formula & space group & case & method & remark & result \\
\hline
Rh$_3$Au/a-Al$_2$O$_3$ & - & - & ML-r2SCAN & a learned potential made the glass & unrelaxed W$_{ad}$ 0.89 J m-2 \\
Ge$_2$Si$_3$Se$_5$ & P2$_1$ & - & ML-r2SCAN+rVV10 & - & formation energy per atom -0.29 eV/atom \\
Sr2CaNbO6 & C2/m & (111) surface & ML-RPBE & - & ΔE_H (RPBE) -2.24 eV \\
NaAg$_3$Si$_2$O$_6$ & C2/m & - & ML-HSE06 & - & formation energy per atom -1.65 eV/atom \\
TlAg$_2$TeAsICl$_3$ & P-1 & - & ML-r2SCAN+rVV10 & - & CBM effective mass 0.67 m₀ \\
crystalline Cr$_3$Al/a-Al$_2$O$_3$ & - & - & ML-r2SCAN & a learned potential made the glass; this method failed a lab check & Φ$_m$,eff 4.11 eV \\
orthorhombic AlTaO$_4$ (010) with a cubic ZrRu (110) overlayer & - & - & ML-r2SCAN+rVV10 with HSE06 band edges & this method failed a lab check & n-SBH 0.63 eV \\
cubic LaAlO$_3$ (110)/monoclinic Nb$_2$O$_5$ (111) & - & - & ML-r2SCAN+rVV10 & this method failed a lab check & work of separation (WoS) 1.57 J m-2 \\
Cs$_3$HgCl$_5$ & I4/mcm & - & ML-HSE06 & - & estimated electronic band gap 4.02 eV \\
amorphous Hf72Zr16Si7Al5 oxide & - & - & ML-r2SCAN with HSE06's shift & a learned potential made the glass; this method failed a lab check & estimated Tauc band gap 5.42 eV \\
BaMgO2 & Pnma & temperature: 300 & ML-r2SCAN+rVV10 & - & isotropic average of the lattice thermal conductivity tensor at 300 K without isotopic disorder (phonon Boltzmann equation, r2SCAN meta-GGA) 5.4 W/m-K \\
junction between La$_{0.5}$Y$_{0.5}$Sc$_{0.75}$Lu$_{0.25}$O$_3$ and YInO$_3$ on a (001) SrZr$_{0.25}$Hf$_{0.75}$O$_3$ substrate & - & - & an ML model of a dielectric-dependent hybrid with spin–orbit coupling & this method failed a lab check & conduction band offset (YInO$_3$ relative to La$_{0.5}$Y$_{0.5}$Sc$_{0.75}$Lu$_{0.25}$O$_3$) -1.54 eV \\
amorphous 51Al$_2$O$_3$-35Y$_2$O$_3$-14Ga$_2$O$_3$ (mol%) & - & - & an ML model of a learned potential & - & ρ$_{mass}$ 3.99 g/cm3 \\
Sr$_4$RhNCl$_2$ & P2/m & - & ML-HSE06 & - & estimated electronic band gap 1.17 eV \\
Au$_3$Bi$_4$ & R-3m & (0001) facet & ML-RPBE & - & ΔE_N (RPBE) 1.91 eV \\
amorphous Si63Al37 oxynitride with 24% N & - & - & an ML model of a learned potential & - & ρ$_{mass}$ 2.64 g/cm3 \\
crystalline Ta$_3$ZrC$_4$/a-Al$_2$O$_3$, with 4.5 O/nm² at the interface & - & - & ML-r2SCAN & a learned potential made the glass & unrelaxed W$_{ad}$ 2.43 J m-2 \\
Ba$_2$Sr$_2$BeO$_5$ & P-1 & (001) facet & ML-r2SCAN & - & ionization potential 2.95 eV \\
a-Al$_{0.64}$Ge$_{0.19}$Sc$_{0.17}$O$_{1.2}$N$_{0.263}$ & - & - & an ML model of a learned potential & - & ρ$_{mass}$ 3.36 g/cm3 \\
Ni$_3$CdC & Pm-3m & (100) facet & ML-r2SCAN & - & DFT-r2SCAN adsorption energy of atomic hydrogen -0.46 eV \\
amorphous 67.5HfO$_2$-28.5Al$_2$O$_3$-4La$_2$O$_3$ (mol%) & - & - & ML-r2SCAN+rVV10 & a learned potential made the glass & mass density ρ$_m$ 7.04 g/cm3 \\
film of cubic HgF$_2$ (111) on cubic BaSnO$_3$ (100), fit 3 & - & - & ML-r2SCAN+rVV10 with HSE06 band edges & - & valence band offset (HgF$_2$ relative to BaSnO$_3$) -1.11 eV \\
NbSe$_2$–monolayer WS$_2$ interface & - & - & ML-r2SCAN+rVV10 with HSE06 band edges & this method failed a lab check & n-SBH 1.75 eV \\
La$_8$Pr$_4$Ge$_9$S$_{12}$O$_{24}$ & I-43d & - & ML-r2SCAN & - & effective hole mass 5.1 m₀ \\
Sr2VO4F & Pna21 & - & ML-r2SCAN & - & effective hole mass 10.7 m₀ \\
a-As$_{18}$Ge$_{20}$Se$_{55}$Te$_7$ & - & - & ML-r2SCAN+rVV10 & a learned potential made the glass & Young's modulus E 16.1 GPa \\
Gd2HfO5 & P21/c & - & ML-r2SCAN+U & - & bulk modulus B 145 GPa \\
Sr$_2$CuZn & P4/mmm & neutral vacancy on the Cu sublattice (VCu), Cu-rich conditions & ML-r2SCAN & - & formation energy 0.10 eV \\
GeSi$_2$N$_4$ & Pmm2 & (121) facet & ML-r2SCAN & - & surface energy per unit area 2.43 J m-2 \\
Ti$_{12}$V$_3$Zn$_{10}$Ga$_3$ & P4/mmm & - & ML-r2SCAN & - & formation energy per atom -0.26 eV/atom \\
monolayer GaS on Al(100) & - & - & ML-r2SCAN+rVV10 & - & work per unit area to rigidly separate the interface 0.27 J m-2 \\
Sr$_3$ZrSe$_5$ & P2$_1$/c & vacancy on the Se sublattice (VSe) & ML-HSE06 & further charges may be stable & (0/−) CTL above the VBM 2.12 eV \\